{"compound": "melt-quenched amorphous Al0.52Sn0.48O1.74", "method": "ML-r2SCAN", "remark": "a learned potential made the glass", "ε_s": 11.9}
{"compound": "melt-quenched amorphous Zn0.81In0.19O1.1", "method": "ML-r2SCAN", "remark": "a learned potential made the glass", "ε_s": 13.1}
{"compound": "melt-quenched amorphous Si0.7Ba0.23B0.07O1.735", "method": "ML-r2SCAN", "remark": "a learned potential made the glass", "ε_s": 6.76}
{"compound": "melt-quenched amorphous H8Ni21O4Zr67 (density 2.481 g/cm³)", "method": "ML-r2SCAN", "remark": "a learned potential made the glass", "ε_s": 17.5}
{"compound": "melt-quenched amorphous In0.74Zn0.22Ga0.04O1.39", "method": "ML-r2SCAN", "remark": "a learned potential made the glass", "ε_s": 15.4}
{"compound": "melt-quenched amorphous Al0.36Ba0.29B0.22Si0.13O1.42", "method": "ML-r2SCAN", "remark": "a learned potential made the glass", "ε_s": 8.8}
{"compound": "melt-quenched amorphous Hf0.75Ta0.16Si0.09O2.08", "method": "ML-r2SCAN", "remark": "a learned potential made the glass", "ε_s": 17.2}
{"compound": "melt-quenched amorphous Mg0.81Hf0.19O1.19", "method": "ML-r2SCAN", "remark": "a learned potential made the glass", "ε_s": 12.5}
{"compound": "amorphous Hf44Zr35Si21 oxide", "method": "ML-r2SCAN", "remark": "a learned potential made the glass", "ε_s": 16.3}
{"compound": "amorphous Sb37Zn32S27Sr4 oxide", "method": "ML-r2SCAN", "remark": "a learned potential made the glass", "ε_s": 12.0}
{"compound": "melt-quenched amorphous Zr0.45Si0.31Ti0.14Hf0.1O2", "method": "ML-r2SCAN", "remark": "a learned potential made the glass", "ε_s": 14.7}
{"compound": "amorphous Si76C24 oxide", "method": "ML-r2SCAN", "remark": "a learned potential made the glass", "ε_s": 3.70}